Estimates, from a fitted model

Columns: ML-estimated enthalpy of formation ΔH_f [eV/atom]; ML-estimated melting temperature [kelvins]; ML-estimated volume per atom V₀ [Å³]; ML-estimated shear modulus [GPa]
palladium thallium chloride (PdTlCl₃), -0.88 619 25.8 7.7
EuZn₄ intermetallic, -0.30 991 19.77 28.4
Br2Cd3EuI6, -1.09 741 36.7 8.2
In₂Ge₂Se₇, -0.48 961 27.2 14.1
triclinic Ba₁₃Ce₂ intermetallic (P1̄, No. 2), -0.01 925 59.0 5.8
Cs2LiLaCl6, -2.51 994 30.5 10.4
SeAl, -0.98 1375 24.3 18.1
MnTe₃O₈, -1.32 1120 13.28 42.9
cadmium nickel chloride (CdNiCl₄), -1.16 854 22.7 11.9
Hf₆KH₂N₉, -1.48 2027 12.94 72
Ta₂Ga₅ intermetallic, -0.22 1474 16.30 85
Sr₂Cl₂O, -2.99 1439 24.0 20.4
BiS3, -0.26 867 23.8 18.3
LiNdO2, -3.11 1932 12.90 54
Sr₃Ga₂ intermetallic, -0.38 980 35.6 11.3
BiSeCl, -0.67 804 27.4 12.7
HoNO3, -1.96 1126 12.40 32.1
EuTl2IO4, -1.56 1149 19.06 19.0
MgSbF₇, -2.87 874 13.82 26.5
potassium terbium iodide (KTbI₄), -1.62 880 42.7 6.3
Ge0.13Sn0.87O2, -1.96 1862 11.49 102
NbAl1.21Cu0.79, -0.40 1629 15.11 88
P6/mmm InCo, -0.04 1332 16.79 55
Zr0.9Sc0.1O1.9174, -3.81 2431 11.48 87